CeAu2Ge2 (I4/mmm) was studied in ML-r²SCAN, where its CIELAB lightness L* equals 77.3.

Tb$_{4}$Zn$_{7}$Ga$_{9}$Fe$_{6}$ (Pm, #6) was studied in ML-r²SCAN, where its CIELAB lightness L* equals 78.4.

Within ML-r²SCAN, ordered In$_{0.2}$Ga$_{0.8}$ (Fmmm, #69) is found to have a CIELAB lightness L* of 96.4.

YZrPd4Al2 (P-6m2) was studied in ML-r²SCAN, where its CIELAB lightness L* equals 68.1.